# Predictions of a model fitted to DFT for known or invented materials

ML-DFT (r2SCAN) gives Hf7ZrPd2 (P42/n) a bulk modulus of 121 GPa. ML-DFT (r2SCAN) gives Be7Cd16PbO24 (101) (Pm) (from the bulk band edges) an ionization energy of 5.1 eV. ML-r²SCAN+U+rVV10 gives Nb5Mn5Sc4Sr6O30 (I4/mmm) a formation energy of -3.1 eV/atom. ML-DFT (r2SCAN) predicts that VNbZnO6 (P42nm) has a mean electron effective mass of 2.4 m_e.